# Approximate values from a learned model for real and hypothetical materials

ML-r2SCAN meta-GGA predicts that MgO₅Pb₂ [#63] has a m_e* (DOS) of 0.244 m_e.
ML-r2SCAN+U gives CrFe₃O₁₆V₄ [#5] a m_e* (DOS) of 10.4 m_e.
ML-r2SCAN+rVV10 gives BaCd₂Cl₉Rb₃ [#164] a m_e* (DOS) of 0.42 m_e.
ML-r2SCAN+rVV10 predicts that Au₂Cs₂Te₄Zr [#21] has a m_e* (DOS) of 0.69 m_e.
ML-r2SCAN+rVV10 predicts that BrINi [#14] has a m_e* (DOS) of 7.8 m_e.
ML-r2SCAN meta-GGA predicts that NaO₂Pt [#12] has a m_e* (DOS) of 3.7 m_e.
ML-r2SCAN+U predicts that Cu2Mn3Sn(PO4)6 [P1] has a m_e* (DOS) of 4.4 m_e.
ML-r2SCAN meta-GGA gives CuO₆P₂ [#15] a m_e* (DOS) of 17.4 m_e.
ML-r2SCAN+rVV10 predicts that AgBr₄Cu₂Tl [#23] has a m_e* (DOS) of 2.38 m_e.
ML-r2SCAN+U predicts that Mn₃O₈RbTl [#8] has a m_e* (DOS) of 3.5 m_e.
ML-r2SCAN+rVV10 predicts that K2TiI6 [Fm-3m] has a m_e* (DOS) of 5.1 m_e.
ML-r2SCAN meta-GGA gives As₆O₂₅Th₅ [#148] a m_e* (DOS) of 0.71 m_e.
ML-r2SCAN+U predicts that Br₂F₆K₂Mo₃ [#14] has a m_e* (DOS) of 5.2 m_e.
ML-r2SCAN meta-GGA gives BiNNa₂P₂Sr₅ [#15] a m_e* (DOS) of 0.224 m_e.
ML-r2SCAN+rVV10 gives Se10H10S3 [P-1] a m_e* (DOS) of 1.92 m_e.
ML-r2SCAN+rVV10 gives C14H12Br2N6O2S [P-1] a m_e* (DOS) of 7.4 m_e.
ML-r2SCAN+rVV10 gives Bi₃Br₁₅Ca₉Eu₆Ga₂ [#2] a m_e* (DOS) of 0.73 m_e.
ML-r2SCAN+rVV10 predicts that C₆H₉N₅Pd [#2] has a m_e* (DOS) of 5.5 m_e.
ML-r2SCAN+U+rVV10 gives Cl₆CoCsV [#5] a m_e* (DOS) of 8.5 m_e.
ML-r2SCAN+rVV10 predicts that C₂H₇B₇ClIP₂ [#14] has a m_e* (DOS) of 4.5 m_e.
ML-r2SCAN meta-GGA predicts that Cu₂K₇Li₄P₅ [#216] has a m_e* (DOS) of 1.60 m_e.
ML-r2SCAN+rVV10 gives C₁₈H₂₀CdY₄O₈ [#2] a m_e* (DOS) of 5.3 m_e.
ML-r2SCAN meta-GGA gives H₇K₄P₄S₁₈Zr₂ [#14] a m_e* (DOS) of 6.9 m_e.
ML-r2SCAN+rVV10 gives Cd₄Li₂MgSiTe₈ [#119] a m_e* (DOS) of 0.182 m_e.
ML-r2SCAN meta-GGA predicts that LuO₈Rb₃Sb₂ [#164] has a m_e* (DOS) of 0.47 m_e.
ML-r2SCAN+rVV10 gives Ba6Tl12Bi6Se2S19 [R-3m] a m_e* (DOS) of 0.47 m_e.
ML-r2SCAN+rVV10 gives B₁₀F₂H₁₂O₅Te [#4] a m_e* (DOS) of 5.1 m_e.
ML-r2SCAN meta-GGA predicts that Zr2TiGe3N8 [P4122] has a m_e* (DOS) of 0.68 m_e.
ML-r2SCAN+rVV10 gives Br₆LaPu [#5] a m_e* (DOS) of 16.1 m_e.
ML-r2SCAN meta-GGA gives F₆NaRuTl [#149] a m_e* (DOS) of 23.2 m_e.
ML-r2SCAN meta-GGA predicts that Mn3CdO4 [P-43n] has a m_e* (DOS) of 0.236 m_e.
ML-r2SCAN+rVV10 gives RbLiAg2Cl4 [I222] a m_e* (DOS) of 0.48 m_e.